Cu1 Sr3 Te4 (space group Pmn2₁) by ML-r²SCAN+rVV10 → single-crystal elastic constant C66 16.2 GPa
Co2Ge3O8 (space group Imm2) by ML-r²SCAN+U → single-crystal elastic constant C66 40.2 GPa
C1 Ir1 Sc2 Zn1 (space group P4/mmm) by ML-r²SCAN → single-crystal elastic constant C66 43.0 GPa
Ga3 Rh1 Ru2 (space group Cmmm) by ML-r²SCAN → single-crystal elastic constant C66 101.7 GPa
Al1 Ba1 Te6 Y1 (space group P2₁/m) by ML-r²SCAN+rVV10 → single-crystal elastic constant C66 16.2 GPa
Ba3(BO3)2 (space group C2/m) by ML-r²SCAN → single-crystal elastic constant C66 29.2 GPa
C1 Ce2 Ni2 Rh4 (space group I4/mmm) by ML-r²SCAN → single-crystal elastic constant C66 58.0 GPa
Fe5 Sb1 Si1 (space group P4/mmm) by ML-r²SCAN → single-crystal elastic constant C66 70.1 GPa